* tetragonal PtAgCo2ZnZr5 (I4/mcm): ML-DFT-r2SCAN Im ε_inter at ħω = 3 eV 14.5
* Ba3SnO (Pm-3m): ML-r2SCAN+rVV10 maximum phonon gap 32 cm⁻¹
* tetragonal BeSrGeO4 (I-4): ML-DFT-r2SCAN electron mass parallel to the c-axis 0.46 m₀
* tetragonal InCa2Tl2Cl7 (I4/mmm): ML-r2SCAN+rVV10 shifted to the HSE06 gap refractive index at 589 nm for light polarized along c 1.92
* Na4ZrS4 (Fmm2): ML-DFT-r2SCAN wavenumber of the most intense infrared band 341 cm⁻¹
* cubic WMnSrO6 (F-43m): ML-r2SCAN+U predicted ∂Eg/∂(ln V) -5.33 eV
* trigonal In2Ti6N (P-3m1): ML-DFT-r2SCAN E_coh 4.81 eV atom⁻¹
* cubic SnPtNiSc (F-43m): ML-DFT-r2SCAN reflectivity for light of wavelength 550 nm 46.5 %
* Hf3IrC (Fd-3m): ML-DFT-r2SCAN SOC-corrected cohesive energy 7.31 eV atom⁻¹
* tetragonal Sn5Zn4Co (P4/mmm): ML-DFT-r2SCAN reflectivity for light of wavelength 633 nm 73.2 %
* monoclinic Rh2MnTl2S6 (Pc): ML-r2SCAN shifted to the HSE06 gap E_onset (direct absorption, α = 10/μm) 1.60 eV
* tetragonal ZnCuDySi2 (I-4m2): ML-DFT-r2SCAN elastic constant C66 54.2 GPa
* monoclinic MnNH·NH3 (P21/c): ML-r2SCAN+U shifted to the HSE06 gap direct-transition absorption coefficient α(589 nm) 0.0 per μm
* Ta5W (Cmmm): ML-DFT-r2SCAN −ε′/ε″ (633 nm) 0.14
* orthorhombic Er3CO10Te2F (Pnna): ML-r2SCAN shifted to the HSE06 gap E_onset (direct absorption, α = 1/μm) 5.46 eV
* triclinic FeSi4As4 (P1): ML-r2SCAN+SOC conduction band spin-splitting energy 5.4 meV
* monoclinic Ru3Ca2O8 (C2/m): ML-DFT-r2SCAN maximum phonon gap 8 cm⁻¹
* cubic GaNaCs2F6 (Fm-3m): ML-DFT-r2SCAN predicted direct-gap volume deformation potential aV -6.26 eV
* Cs2Pb(SeO4)2 (R-3m): ML-DFT-r2SCAN effective mass of electrons in the (001) plane 0.58 m₀
* Ta2FeSe2O4 (Cm): ML-r2SCAN+rVV10 ΔE to next VB (same spin) 0.486 eV
* cubic LaAuCuHf (F-43m): ML-DFT-r2SCAN Im ε_inter at ħω = 5 eV 8.9
* monoclinic TaTe3MoPbI3 (Pm): ML-r2SCAN+rVV10 shifted to the HSE06 gap 589 nm birefringence 0.82
* Se2IrO6 (Pnnm), at 300 K: ML-DFT-r2SCAN anharmonic phonon line width in % of frequency (heat-capacity-weighted average) 1.65
* tetragonal Na10O3Br4 (I4/mmm): ML-r2SCAN+SOC coefficient α of the SOC-induced valence-band spin splitting 0.0000 eV Å